Estimated by a model fitted to DFT

Pt₃Sn(111) on top of OsB₂(110) (ruthenium diboride type) / ML-predicted r2SCAN+rVV10 (remark: this method has passed no lab check, and failed one on pairs that react) / interface separation energy: 3.26 J m⁻²
MnF₂(100) [P4₂/mnm] with a TbTe(100) [Fm3̄m] overlayer / ML-predicted r2SCAN+rVV10 (remark: this method failed a lab check: work of separation) / work of separation per unit area: 1.05 J m⁻²
AlB₂(101̄1) [P6/mmm] with a WN(101̄0) [P6̄m2] overlayer / ML-predicted r2SCAN+rVV10 / work of separation per unit area: 2.18 J m⁻²
Cu(111) on top of ZnF₂(100) (rutile type) / ML-predicted r2SCAN+rVV10 (remark: this method has passed no lab check, and failed one on pairs that react) / interface separation energy: 0.47 J m⁻²
Ir(111) on top of Li₂O(110) (antifluorite type) / ML-predicted r2SCAN+rVV10 (remark: this method failed a lab check: a work of adhesion's change between two substrates) / interface separation energy: 1.46 J m⁻²
K(110) on top of Ni₂B(101) (CuAl2 type) / ML-predicted r2SCAN+rVV10 (remark: this method has passed no lab check, and failed one on pairs that react) / interface separation energy: 1.35 J m⁻²
PbTe(100) [Fm3̄m] with an YN(100) [Fm3̄m] overlayer / ML-predicted r2SCAN+rVV10 / work of separation per unit area: 0.6 J m⁻²
K(110) on top of TiO2-ended SrTiO₃(001) (cubic perovskite type) / ML-predicted r2SCAN+rVV10 (remark: this method failed a lab check: a work of adhesion's change between two substrates) / interface separation energy: 1.15 J m⁻²